Properties predicted by machine learning for known or invented materials:

formula, functional, remark, electron Schottky barrier [eV]
Ni3Sn4/AlGaN2(10-10) interface, ML-r2SCAN with HSE06 band edges, this method failed a lab check, 2.05
CrSi/c-BN(001) interface, ML-r2SCAN with HSE06 band edges, this method failed a lab check, 3.14
TaSn2 on Si(111), ML-r2SCAN with HSE06 band edges, this method failed a lab check, 0.55
PtIn2/AlSb(110) interface, ML-r2SCAN with HSE06 band edges, this method failed a lab check, 0.99
ZrH/SiGe(110) interface, ML-r2SCAN with HSE06 band edges, this method failed a lab check, 0.57
Hf5Ge3 on ZnTe(001), ML-r2SCAN with HSE06 band edges, this method failed a lab check, 1.23
PdSb2/ZnO(000-1) interface, ML-r2SCAN with HSE06 band edges, this method failed a lab check, 0.82
Hf2Ni on Ge(110), ML-r2SCAN with HSE06 band edges, this method failed a lab check, 0.51
TiSi2/GaN(000-1) interface, ML-r2SCAN with HSE06 band edges, this method failed a lab check, 0.56
RhSb on CdTe(110), ML-r2SCAN with HSE06 band edges, this method failed a lab check, 0.35
Be5Au/H-terminated diamond(110) interface, ML-r2SCAN with HSE06 band edges, this method failed a lab check, 4.91
TiAl3/6H-SiC(0001) interface, ML-r2SCAN with HSE06 band edges, this method failed a lab check, 0.95
CaAg/Si(110) interface, ML-r2SCAN with HSE06 band edges, this method failed a lab check, 0.51
YRh5/3C-SiC(110) interface, ML-r2SCAN with HSE06 band edges, this method failed a lab check, 0.61
YC2/Ge(110) interface, ML-r2SCAN with HSE06 band edges, this method failed a lab check, 0.52
Be/β-Ga2O3(001) interface, ML-r2SCAN with HSE06 band edges, this method failed a lab check, -0.22
OsB2/Ge(111) interface, ML-r2SCAN with HSE06 band edges, this method failed a lab check, 0.62
ScFe2/3C-SiC(110) interface, ML-r2SCAN with HSE06 band edges, this method failed a lab check, 0.45
MoPt2Si3/ZnO(10-10) interface, ML-r2SCAN with HSE06 band edges, this method failed a lab check, -0.15
NbAu2/3C-SiC(110) interface, ML-r2SCAN with HSE06 band edges, this method failed a lab check, 0.49
ZrPt3/InGaP2(110) interface, ML-r2SCAN with HSE06 band edges, this method failed a lab check, 0.81
TiCr2/H-terminated diamond(001) interface, ML-r2SCAN with HSE06 band edges, this method failed a lab check, 4.29
Y2C on InAs(110), ML-r2SCAN with HSE06 band edges, this method failed a lab check, -0.56
ZrIr2/α-Ga2O3(0001) interface, ML-r2SCAN with HSE06 band edges, this method failed a lab check, 0.33
VIr/CdS(000-1) interface, ML-r2SCAN with HSE06 band edges, this method failed a lab check, 0.40
Tb on 3C-SiC(001), ML-r2SCAN with HSE06 band edges, this method failed a lab check; 4f levels left out, 0.44
HfMo2 on β-Ga2O3(-201), ML-r2SCAN with HSE06 band edges, this method failed a lab check, -0.10
Mo2B/3C-SiC(001) interface, ML-r2SCAN with HSE06 band edges, this method failed a lab check, 0.52
PtGa2/BP(110) interface, ML-r2SCAN with HSE06 band edges, this method failed a lab check, 1.45
ScNiGa2/ZnO(10-10) interface, ML-r2SCAN with HSE06 band edges, this method failed a lab check, -0.36
YIr2 on 4H-SiC(0001), ML-r2SCAN with HSE06 band edges, this method failed a lab check, 1.47
HfZn2/β-Ga2O3(100) interface, ML-r2SCAN with HSE06 band edges, this method failed a lab check, 0.09